Compound  Theory  Remark  φ$_{Bn}$ [eV]
I41/amd Sn(110) on Fm-3m Rb2TeCl6(110)  ML-r2SCAN+rVV10 with HSE06 band edges  this method failed a lab check  0.6
P63/mmc Mo2GaC(10-10) on P21/m TiS3(001)  ML-r2SCAN+rVV10 with HSE06 band edges  this method failed a lab check  0.2
ThGe(100)/ZnGeN$_{2}$(010)  ML-r2SCAN+rVV10 with HSE06 band edges  this method failed a lab check  1.2
Cu(111)/CaSc$_{2}$O$_{4}$(001)  ML-r2SCAN+rVV10 with HSE06 band edges  this method failed a lab check  1.8